Surrogate-model predictions

| Crystal | Theory | Remark | Work of separation [J/m²] |
|---|---|---|---|
| Pnma SrIn2O4(101) on P63mc GaN(10-10) | estimated r²SCAN+rVV10 | - | 1.6 |
| La₂BiO₂(101) covered by LuS(100) | estimated r²SCAN+rVV10 | - | 1.49 |
| Fm-3m HoTe(100) on Pbcn V2C(110) | estimated r²SCAN+rVV10 | - | 2.51 |
| K₂PtCl₆(111) covered by Er(0001) | estimated r²SCAN+rVV10 | this method failed a lab check: work of separation | 2.26 |
| MgGeP₂(110) covered by Cu(111) | estimated r²SCAN+rVV10 | this method failed a lab check: work of separation | 1.9 |
| Cmcm Hf3AlN(001) on Pna21 CdP2(100) | estimated r²SCAN+rVV10 | this method failed a lab check: work of separation | 1.87 |
| HfS₂(0001) covered by ScS(100) | estimated r²SCAN+rVV10 | this method failed a lab check: work of separation | 0.72 |
| I-4 Ni3P(100) on R-3m LaCuO2(01-12) | estimated r²SCAN+rVV10 | this method failed a lab check: work of separation | 1.34 |
| Ta-terminated CuAl2-structured Ta₂B(001)/In(101) interface | estimated r²SCAN+rVV10 | this method has passed no lab check, and failed one on pairs that react | 2.6 |
| P42/mnm V8N(100) on Cmcm NiB(010) | estimated r²SCAN+rVV10 | - | 5.23 |
| I4/mcm W2B(001) on Fd-3m NdPt2(100) | estimated r²SCAN+rVV10 | - | 4.57 |
| P6322 Ni3N(10-11) on Im-3m W(110) | estimated r²SCAN+rVV10 | - | 5.1 |
| Cu₂CdSnTe₄(101) covered by Cs₂HgO₂(001) | estimated r²SCAN+rVV10 | - | 0.28 |
| P4/mbm Hf3Si2(111) on Pmn21 Cu3PSe4(110) | estimated r²SCAN+rVV10 | this method failed a lab check: work of separation | 2.7 |
| SbI₃(0001) covered by CaO₂H₂(0001) | estimated r²SCAN+rVV10 | - | 0.22 |
| ZnRh₂O₄(100) covered by NaBr(110) | estimated r²SCAN+rVV10 | - | 0.91 |
| rhombohedral Ga₂O₃(0001) covered by HoHg(100) | estimated r²SCAN+rVV10 | this method failed a lab check: work of separation | 3.2 |
| Cu₂ZnSnSe₄(100) covered by SnF₄(001) | estimated r²SCAN+rVV10 | - | 0.38 |
| YCu₅(101̄0) covered by AcH₂(111) | estimated r²SCAN+rVV10 | - | 1.67 |
| P4/nmm AgLaOS(001) on Pnma BaCu2S2(100) | estimated r²SCAN+rVV10 | - | 1.63 |
| WN(0001) covered by Ag(111) | estimated r²SCAN+rVV10 | - | 3.64 |
| Fm-3m YP(100) on Fm-3m TiN(100) | estimated r²SCAN+rVV10 | - | 0.98 |
| ScAl₃(110) covered by Ti₃AlC(100) | estimated r²SCAN+rVV10 | - | 3.01 |
| P4/nmm HfSiS(001) on Pmmn CuTe(001) | estimated r²SCAN+rVV10 | - | 0.31 |